Neural-network predictions for known or invented materials:

According to ML-r2SCAN+U, Sc3O5 (P-6m2, no. 187) has a shear modulus G of 62 GPa.

According to ML-r2SCAN+rVV10, amorphous indium-tellurium-selenium (13 at.% In, 80 at.% Te and 7 at.% Se) (remark: a learned potential made the glass) has a formation energy of -0.04 eV/atom.

At the ML-RPBE level, the (211) surface of Sc2Ni2Au (P4/mbm) shows an E_ads(H) from RPBE of -0.58 eV.

According to ML-r2SCAN+rVV10 with HSE06 band edges, Mo(110) on HfGeO4(112) (scheelite structure) has an electron barrier height of 2.30 eV.

According to ML-r2SCAN+rVV10, cubic PbSe(111)/tetragonal CuInS2(103) (remark: this method failed a lab check) has a separation work of 0.61 J/m2.

At the ML-r2SCAN level, Au2InBi (R-3m, no. 166) shows an unscreened plasma frequency of 8.17 eV.

At the ML-r2SCAN+rVV10 with HSE06 band edges level, I4/mmm SrO2(001) on Fd-3m Si(100), fit 2 shows a band offset VBM(film) − VBM(substrate) of -1.05 eV.

According to ML-HSE06, SrIn2Se4 (Fddd, no. 70) has an estimated band gap Eg of 2.58 eV.

At the ML-RPBE level, the (01-18) surface of Ni2SnSe3 (P-3m1) shows an E_ads(H) from RPBE of 0.24 eV.

At the ML-HSE06 level, BaAl2Hf (P312, no. 149) shows an estimated band gap Eg of 0.00 eV.

At the ML-r2SCAN, quasi-harmonic to first order level, LiNbO3 (R3m) shows a r²SCAN orientation-averaged coefficient of linear thermal expansion at 300 K of 13.4 10⁻⁶/K.

According to ML-HSE06 with spin-orbit coupling where it matters, over all directions, Y3AlSi5ON10 (P2, no. 3) has a me* of 1.04 m0.

According to ML-HSE06, Pd3(AsO4)2 (P4332, no. 212) has an estimated band gap Eg of 2.48 eV.

According to ML-DD-RSH-CAM, a hydrogen interstitial defect (H_i) in BeSiSn2As4 (Pnnm, no. 58) (remark: further charges may be stable) has a (+1/0) charge transition level above the VBM of 0.43 eV.

At the ML-r2SCAN+rVV10 level, P3221 SiO2(10-10) on I41/amd ScVO4(100) (remark: this method failed a lab check) shows a separation work of 2.61 J/m2.

According to ML-r2SCAN+rVV10, a (100)-oriented CsAuSe2 surface (P4/mbm, no. 127) has a valence band maximum below the vacuum level of 5.06 eV.

According to ML-r2SCAN, the Pd host with Mo solute at T = 700 K has a ΔG_seg (bulk → GB) of -0.17 eV.

According to ML-r2SCAN, Ce3MnSbS7 (P63, no. 173) (at a temperature of 300 K) has a lattice contribution to thermal conductivity in the isotopically pure limit of 1.15 W/(m·K).

At the ML-r2SCAN level, C8H12S2 (Cmce) shows an incompressibility of 9.7 GPa.

According to an ML model of a dielectric-dependent hybrid+SOC, β-Al0.5Ga1.5O3/β-AlIn0.5Ga0.5O3 on β-Sc2O3(010) (remark: this method failed a lab check) has a band offset CBM(second layer) − CBM(first layer) of -0.41 eV.

According to ML-DD-RSH-CAM, an aluminum antisite on the phosphorus site (Al_P) in ScAl7P8 (Cm, no. 8) (remark: further charges may be stable) has a (0/−1) charge transition level above the VBM of 1.75 eV.

According to ML-HSE06, ordered Hg0.25Cd0.75S (Pm-3m, no. 221) has an estimated band gap Eg of 0.00 eV.

At the ML-r2SCAN+rVV10 level, rhombohedral ZnPtF6(01-12)/monoclinic Nb2Se(001) (remark: this method failed a lab check) shows a separation work of 1.48 J/m2.

At the ML-HSE06+SOC level, the junction between Zn0.625Cd0.375Te and Al0.625Ga0.375Sb on a (001) GaSb substrate (remark: this method failed a lab check) shows a band offset CBM(second layer) − CBM(first layer) of 0.15 eV.

At the ML-r2SCAN with hybrid band edges level, a-Hf0.6Ta0.4O1.34N0.57 on top of 1L-WS2 (remark: a learned potential made the glass; this method failed a lab check) shows a band offset CBM(insulator) − CBM(semiconductor) of 0.83 eV.

At the ML-r2SCAN+rVV10 level, amorphous Si72Mg28 oxynitride with 26% N (remark: a learned potential made the glass) shows an elastic modulus of 118 GPa.

At the ML-r2SCAN+rVV10 with HSE06 band edges level, a substitutional vanadium impurity at the copper site in BaLaCuS3 (Cmcm, no. 63) (defect formation energy minimized over growth conditions) (remark: further charges may be stable) shows an E_form (EF at midgap) of 0.98 eV.

According to ML-r2SCAN, a neutral sulfur vacancy (V_S) in La3AgIn2S8 (I-42d, no. 122) (in the sulfur-rich limit) has a defect formation energy of 2.03 eV.

At the ML-r2SCAN level, a neutral gallium vacancy (V_Ga) in GaGeF5 (Immm, no. 71) (in the gallium-rich limit) shows a defect formation energy of 6.34 eV.

According to ML-r2SCAN+rVV10 with HSE06 band edges, P-3m1 PtSe2(0001) on P-3m1 CaMg2Sb2(10-11) (remark: this method failed a lab check) has an electron barrier height of 1.31 eV.

According to ML-r2SCAN+rVV10, Cu2HfTe2Se (C2/m, no. 12) has a static relative permittivity of 14.8.

At the ML-r2SCAN+rVV10 level, La6Y2Be3CdTe16 (P-1) shows a shear modulus G of 21.4 GPa.